To the reader: each result here is what a machine-learned model estimates the named functional would give, not a calculation or measurement. Some random noise has been added.

In the ML-predicted HSE06 description of the O vacancy with interstitial H as its nearest neighbour in HfSiO4 (I41/amd), the pair binding strength (energy by which the neutral pair lies below its separate neutral constituents) is about 3.81 eV.
Checked the ML-predicted r2SCAN segregation energy (dopant energy at the best interface site minus that inside the semiconductor) for one N atom in place of a host Si atom located at the Si(110)/SrSi boundary (remark: an idealized interface) and got about -2.31 eV.
Based on ML-predicted r2SCAN, the relaxed adhesion energy (work per area to split the interface, minimized over which surface keeps the impurity) for the Mg(0001)/rock salt-type NbC(001) interface after the addition of a sheet density of 4.5e14 F atoms per cm² (remark: not checked against measurements) is estimated at 1.06 J/m2.
With ML-predicted r2SCAN, the interfacial dopant segregation energy for an extra Ag atom between lattice sites sitting between the Y3Ge5 (AlB2 type with ordered vacancies) film and the Si(111) surface (remark: an idealized interface) is about -0.6 eV.
In this work, the segregation energy (dopant energy at the best interface site minus that inside the semiconductor) for C substituting for Si placed at the ZrRh3-on-Si(001) interface (remark: an idealized interface) at the ML-predicted r2SCAN level is -1.4 eV.
In this work, the dopant segregation energy (best interface site relative to the semiconductor interior, negative if the interface is preferred) for Au at an interstitial site at the interface that Ge(110) forms with Tl (remark: an idealized interface) at the ML-predicted r2SCAN level is -2.78 eV.
The predicted pair binding energy for the C_As substitutional defect and an interstitial Sc atom in adjacent positions in the zinc-blende GaAs lattice (remark: all defects neutral), using ML-predicted HSE06, is 1.7 eV.
In the ML-predicted HSE06 description of the As_O substitutional defect and Ba on the Sn sublattice in adjacent positions in the rutile SnO2 lattice (remark: all defects neutral), the binding energy is 2.6 eV.
In the ML-predicted HSE06 description of the vacancy-centred Se2V cluster in silicon with an extra Ag atom between lattice sites attached, the incremental binding energy (separate cluster and interstitial minus the combined complex, all neutral) is about 3.5 eV.
We consider the vacancy-dopant cluster B3V in Si (Fd-3m) after capturing the F_i defect, for which the ML-predicted HSE06 interstitial detachment energy (cost of moving the added interstitial far from the cluster, all species neutral) is 3.6 eV.
With ML-predicted r2SCAN, the solute segregation energy (energy with the dopant at its preferred interface site less that with it in the semiconductor) for the Cu interstitial in the interfacial region of Pt/Si(001) (remark: an idealized interface) is -1.8 eV.
Based on ML-predicted r2SCAN+rVV10, the impurity-modified work of separation for Ag(111) in contact with ZrO2(001) (tetragonal zirconia structure) across an interface containing B impurities at 8.5e14 cm⁻² (remark: this method failed a lab check: a work of adhesion's change between two substrates) is estimated at about 0.8 J/m2.
Question: For an overlayer of In(101) on β-gallia-type Al2O3(100) with 8.4 atoms/nm² of P at the buried interface (remark: not checked against measurements), what is the work of adhesion (energy per area to part the interface into relaxed surfaces, leaving the impurity where the energy is lower) in ML-predicted r2SCAN? Answer: 0.1 J/m².
